1. glassy Zr88P12: ML-r2SCAN (remark: a learned potential made the glass) E_form -0.28 eV/atom
2. Si0.87Mg0.13O0.748N0.748 glass: ML-r2SCAN+rVV10 (remark: a learned potential made the glass) E_form -1.94 eV/atom
3. 78.1In2O3–12.4P2O5–9.5SnO2 glass (mol%): ML-r2SCAN+rVV10 (remark: a learned potential made the glass) E_form -1.92 eV/atom
4. Si0.96Nb0.04O1.347N0.449 glass: ML-r2SCAN+rVV10 (remark: a learned potential made the glass) E_form -2.39 eV/atom
5. P44Si11Se45 glass: ML-r2SCAN+rVV10 (remark: a learned potential made the glass) E_form -0.10 eV/atom
6. 80.8GeO2–15.5WO3–3.6Ga2O3 glass (mol%): ML-r2SCAN+rVV10 (remark: a learned potential made the glass) E_form -1.81 eV/atom
7. 69.3HfO2–15Ta2O5–10.5Nb2O5–5.2Al2O3 glass (mol%): ML-r2SCAN+rVV10 (remark: a learned potential made the glass) E_form -3.37 eV/atom
8. 55.4ZnO–30.8SiO2–11.3WO3–2.6Al2O3 glass (mol%): ML-r2SCAN+rVV10 (remark: a learned potential made the glass) E_form -2.26 eV/atom
9. 89.5HfO2–6.6Al2O3–3.9Nb2O5 glass (mol%): ML-r2SCAN+rVV10 (remark: a learned potential made the glass) E_form -3.61 eV/atom
10. 47ZnO–25SiO2–17WO3–11GeO2 glass (mol%): ML-r2SCAN+rVV10 (remark: a learned potential made the glass) E_form -2.15 eV/atom
11. Si0.64Al0.36O1.149N0.447 glass: ML-r2SCAN+rVV10 (remark: a learned potential made the glass) E_form -2.43 eV/atom
12. W50N33Co17 glass: ML-r2SCAN (remark: a learned potential made the glass) E_form 0.06 eV/atom
13. Ge27As15Sb6Se52 glass: ML-r2SCAN+rVV10 (remark: a learned potential made the glass) E_form -0.12 eV/atom
14. As56Ge19Se25 glass: ML-r2SCAN+rVV10 (remark: a learned potential made the glass) E_form 0.02 eV/atom
15. As24Se49Te27 glass: ML-r2SCAN+rVV10 (remark: a learned potential made the glass) E_form 0.04 eV/atom
16. Ge62Te24Se14 glass: ML-r2SCAN+rVV10 (remark: a learned potential made the glass) E_form 0.07 eV/atom
17. amorphous Fe57Co23B7Ti13: ML-r2SCAN (remark: a learned potential made the glass) E_form 0.01 eV/atom
18. Sb16Bi7Te67Se10 glass: ML-r2SCAN+rVV10 (remark: a learned potential made the glass) E_form 0.01 eV/atom
19. In6S80Se14 glass: ML-r2SCAN+rVV10 (remark: a learned potential made the glass) E_form 0.02 eV/atom
20. glassy Ni49Fe26P25: ML-r2SCAN (remark: a learned potential made the glass) E_form -0.27 eV/atom
21. As23Te60Se17 glass: ML-r2SCAN+rVV10 (remark: a learned potential made the glass) E_form 0.09 eV/atom
22. Si54Mg17Ti29 glass: ML-r2SCAN (remark: a learned potential made the glass) E_form -0.23 eV/atom
23. 72.6PbO–27.4Nb2O5 glass (mol%): ML-r2SCAN+rVV10 (remark: a learned potential made the glass) E_form -2.21 eV/atom
24. 83ZrO2–17TiO2 glass (mol%): ML-r2SCAN+rVV10 (remark: a learned potential made the glass) E_form -3.61 eV/atom